At the ML-DFT (r2SCAN) level, Sc2P3Ag3 (Pmmm) shows a ħω_p (max) of 3.0 eV.
At the ML-DFT (r2SCAN) level, TaRu2Pt intermetallic (P4/mmm) shows a ħω_p (max) of 6.3 eV.
According to ML-DFT (r2SCAN), Pd5Rh6Al (Immm) has a ħω_p (max) of 4.5 eV.
At the ML-DFT (r2SCAN) level, Y3Al4 intermetallic (Cmcm) shows a ħω_p (max) of 3.5 eV.
At the ML-DFT (r2SCAN) level, Cu2Au5 intermetallic (C2/c) shows a ħω_p (max) of 7.5 eV.
According to ML-DFT (r2SCAN), Sr4IrNi3 intermetallic (Pmm2) has a ħω_p (max) of 3.0 eV.
According to ML-DFT (r2SCAN), La6Co2Sn intermetallic (Immm) has a ħω_p (max) of 2.1 eV.
At the ML-DFT (r2SCAN) level, Fe2Rh3Cu intermetallic (P-3m1) shows a ħω_p (max) of 4.9 eV.
At the ML-DFT (r2SCAN) level, ScRhSn4 intermetallic (P4mm) shows a ħω_p (max) of 4.0 eV.
At the ML-DFT (r2SCAN) level, BaSr4Mg3Ga2Pt (Cmcm) shows a ħω_p (max) of 2.8 eV.
At the ML-DFT (r2SCAN) level, Hf2Co2Pt2ZnAl (P-4m2) shows a ħω_p (max) of 3.6 eV.
According to ML-r2SCAN+rVV10, Nb2PdSe2S4 (C2/m) has a ħω_p (max) of 3.2 eV.
According to ML-DFT (r2SCAN), the palladium indium antimonide Pd9InSb2 (P4/mmm) has a ħω_p (max) of 3.1 eV.
According to ML-DFT (r2SCAN), Sr4Pu9Mn6Al2Ge3 (Cmcm) has a ħω_p (max) of 1.3 eV.
According to ML-DFT (r2SCAN), Ba2Pd2Au15 intermetallic (P-6m2) has a ħω_p (max) of 5.5 eV.
At the ML-DFT (r2SCAN) level, La2Y2Cu6PdPt (Fmmm) shows a ħω_p (max) of 3.7 eV.
According to ML-DFT (r2SCAN), Ca2Cu7Ga intermetallic (P-4m2) has a ħω_p (max) of 6.0 eV.
At the ML-DFT (r2SCAN) level, MnRhRuGa (Cm) shows a ħω_p (max) of 3.5 eV.
At the ML-r2SCAN+rVV10 level, Ag4GeGa3Te8 (R-3m) shows a ħω_p (max) of 3.2 eV.
According to ML-DFT (r2SCAN), Ge2CoSn3Se8 (R-3m) has a ħω_p (max) of 2.0 eV.
According to ML-DFT (r2SCAN), BaLaZn intermetallic (I4mm) has a ħω_p (max) of 3.2 eV.
According to ML-DFT (r2SCAN), Ti4MoC5 (R-3m) has a ħω_p (max) of 3.7 eV.
At the ML-DFT (r2SCAN) level, HfNi3 intermetallic (P63/mmc) shows a ħω_p (max) of 2.8 eV.
At the ML-DFT (r2SCAN) level, the tantalum mercury antimonide Ta5Hg2Sb (C2/m) shows a ħω_p (max) of 3.8 eV.